## NiCu$_3$Se$_3$S (Cm)
ML-r2SCAN meta-GGA results
energy of zero-point lattice vibrations: 30.1 meV atom⁻¹

## cadmium selenide (10$\bar{1}$0) (P6$_3$mc) with a sodium selenide (110) (Fm$\bar{3}$m) overlayer
ML-r2SCAN+rVV10 results
shortest interatomic distance across the interface: 2.68 Å

## MoSn$_3$O$_6$ (R$\bar{3}$)
ML-r2SCAN+U results
phonon contribution to the Helmholtz free energy (T = 1000 K): -274 meV atom⁻¹

## Sc3Zn15MoC2 (P4/nmm)
ML-r2SCAN meta-GGA results
absorptive part of the interband relative permittivity at 0.75 eV: 53